Calculated results with some random noise added

Compound & Space group & Case & Method & Remark & Result \\
\hline
InGaZnO4 & P2/m & Ga on Zn's site next to W on In's site, an ordered alloy & approximate HSE06 & - & neutral complex dissociation energy -0.06 eV \\
HfZrO4 & Pc & F_O-O_i pair, an ordered alloy & approximate HSE06 & the host may rearrange around F_O–O_i(-3) & binding energy (positive if they attract) (F_O(-1) + O_i(-2) → F_O–O_i(-3)) 1.07 eV \\
MgO & - & 0 state of C_O bound to a nearest-neighbour O vacancy, rock-salt, unpaired electrons: 2 & approximate r2SCAN & If the spin changes on the way, to 0 unpaired electrons, the barrier in r2SCAN could be as low as 3.45 eV; If the spin changes on the way, to 0 unpaired electrons, the barrier in HSE06 could be as low as 3.22 eV & rate-limiting migration barrier (in all three dimensions) 4.26 eV \\
polar orthorhombic HfO2 & - & Zr substituting for Hf next to the Ta-on-Hf substitution & approximate HSE06 & - & E(-1/-3) − E_VBM 5.57 eV \\
wurtzite BeO & - & vacancy on the Be sublattice and F substituting for O on neighbouring sites & approximate HSE06 & - & binding energy for F_O(+1) + v_Be(-2) → F_O–v_Be(-1) 2.34 eV \\
monoclinic ZrO2 & - & Cr on interstitial sites [+3], unpaired electrons: 3 & approximate r2SCAN & - & diffusion barrier (along [1 0 1]) 2.42 eV \\
α-Al2O3 & - & Zn on the Al sublattice and C occupying one Al site on neighbouring sites & approximate HSE06 & C_Al–Zn_Al(-3) has rearranged away from the named sites; the host may rearrange around C_Al–Zn_Al(-3) & transition level for -2/-3 relative to the VBM 6.15 eV \\
diamond cubic Si & Fd-3m & Zn in place of one Si atom next to interstitial Co & approximate HSE06 & - & pair binding energy for a Fermi level at mid-gap 1.06 eV \\
c-BN & - & nearest-neighbor pair of a B vacancy and Mg at a B site & approximate HSE06 & Mg_B–v_B can rearrange into a lower defect & charge transition level (-1/-2) below the conduction band minimum 2.89 eV \\
β-Ga2O3 & - & nearest-neighbour configuration of substitutional Be on the Ga site and one In atom in place of a host Ga atom & approximate HSE06 & - & Fermi-level-dependent binding energy at the conduction band's bottom 0.19 eV \\
ZnSe & F-43m & migration of interstitial B, zinc-blende, charge +1 & approximate r2SCAN & - & energy barrier for diffusion (excluding formation) (in all three dimensions) 0.3 eV \\
diamond & - & Ge_C-Si_C pair & approximate HSE06 & - & binding energy for Ge_C(0) + Si_C(0) → Ge_C–Si_C(0) -2.6 eV \\
wurtzite GaN & - & S at a site normally held by N adjacent to Ge occupying one Ga site & approximate HSE06 & - & binding energy (positive if they attract) (Ge_Ga(+1) + S_N(+1) → Ge_Ga–S_N(+2)) -0.71 eV \\
Ta & - & Cr substituting Ta and migrating via a Ta vacancy, bcc & approximate r2SCAN & - & diffusion barrier (in all three dimensions) 0.84 eV \\
MoS2 & - & He in interstitial configuration with charge 0, bulk 2H & approximate HSE06 & - & rate-limiting migration barrier (within the (0 0 1) plane) 0.91 eV \\
bixbyite In2O3 & - & Ti on the In site next to a vacancy on the O site & approximate HSE06 & - & transition level for +3/+1 relative to the VBM 2.12 eV \\
rhombohedral LaAlO3 & R-3c & first-neighbour pair formed by one Si atom in place of a host Al atom and F at a site normally held by O & approximate HSE06 & - & binding energy (positive if they attract) (F_O(+1) + Si_Al(+1) → F_O–Si_Al(+2)) -0.26 eV \\
germanium & - & Ga_Ge-Ga_Ge pair & approximate HSE06 & Ga_Ge–Ga_Ge(0) may not be converged & binding energy of the complex formed via Ga_Ge(-1) + Ga_Ge(-1) + 2 h⁺ → Ga_Ge–Ga_Ge(0) -0.33 eV \\
HfSiO4 & I41/amd & +4 state of Ti(i), zircon-type & approximate r2SCAN & r2SCAN's barrier changed by +0.55 eV from the smaller supercell to the larger, so it may not be converged in the cell's size & migration barrier (along [0 0 1]) 1.77 eV \\
zinc-blende ZnTe & - & nearest-neighbor pair of a vacancy on the zinc site and nitrogen replacing a tellurium atom & approximate HSE06 & N_Te–v_Zn(+2) can rearrange into a lower defect; the host may rearrange around N_Te–v_Zn(+2); N_Te–v_Zn can rearrange into a lower defect & defect-pair binding energy for N_Te(-1) + v_Zn(0) + 3 h⁺ → N_Te–v_Zn(+2) 0.3 eV \\
zinc-blende GaAs & F-43m & In occupying one Ga site in the first coordination shell of a vacancy on the Ga sublattice & approximate HSE06 & In_Ga–v_Ga can rearrange into a lower defect & (-1/-2) level measured from the valence band maximum 0.36 eV \\
SiO2 & - & 0 state of the Zn interstitial, α-quartz & approximate HSE06 & - & long-range migration barrier (along [0 0 1]) 0.05 eV \\
hcp Co & - & mobile interstitial F & approximate r2SCAN & - & rate-limiting migration barrier (in all three dimensions) 0.13 eV \\
3C-SiC & - & Mn(i)(+2), unpaired electrons: 5 & approximate HSE06 & - & energy barrier for diffusion (excluding formation) (in all three dimensions) 2.29 eV \\
zinc-blende SiGe & F-43m & Sn-on-Ge substitution paired with B on the Si sublattice at nearest-neighbour distance, an ordered alloy & approximate HSE06 & B_Si–Sn_Ge(-1) can rearrange into a lower defect; B_Si(-1) can rearrange into a lower defect; Sn_Ge(0) can rearrange into a lower defect & fixed-charge binding energy for B_Si(-1) + Sn_Ge(0) → B_Si–Sn_Ge(-1) 0.38 eV \\
fluorite CaF2 & - & O_F substitution paired with a H_i interstitial & approximate HSE06 & - & +2/+1 level relative to the VBM 1.05 eV \\